# Learned estimates of DFT results for materials that may not exist (not simulated directly)

[ML-r2SCAN] CuYSe2 (P2/m, #10): G = 30.6 GPa
[ML-r2SCAN] MoNbAs2S4 (P21/c, #14): estimated band gap = 0.00 eV
[ML-r2SCAN] Os3Ru–a-ZrO2 interface (remark: a learned potential made the glass; this method failed a lab check): effective work function = 4.49 eV
[ML-r2SCAN with HSE06 band edges] Pd5B2 on an aluminum nitride (0001) substrate (remark: this method failed a lab check): φBn = 2.86 eV
[ML-r2SCAN] Bi3Pd2Ba3(0 1 0) (Cmcm, #63): workfunction = 2.52 eV
[ML-r2SCAN] Sc2Ag2B2Te3S4 (P-1): isotropic average of the lattice thermal conductivity tensor at 300 K without isotopic disorder (phonon Boltzmann equation, r2SCAN meta-GGA) = 0.91 W/m-K
[ML-r2SCAN with HSE06's shift] melt-quenched amorphous Ge31In28Se21Te20 (remark: a learned potential made the glass; this method failed a lab check): estimated Tauc bandgap Eg = 0.35 eV
[ML-r2SCAN with HSE06's shift] melt-quenched amorphous Sb46Ge12Se42 (remark: a learned potential made the glass; this method failed a lab check): estimated Tauc bandgap Eg = 0.62 eV
[ML-HSE06] Mo6Cs2Se3S3 (Fmmm, #69): estimated band gap = 0.00 eV
[ML-r2SCAN] RhPd2Be3 (P-3m1): G = 111 GPa
[ML-r2SCAN] W2TaScC4(02-21) (R-3m, #166): specific surface energy = 2.46 J/m²
[ML-r2SCAN with HSE06's shift] melt-quenched amorphous Si0.86Te0.1Ba0.04O1.55N0.273 (remark: a learned potential made the glass; this method failed a lab check): estimated Tauc bandgap Eg = 4.49 eV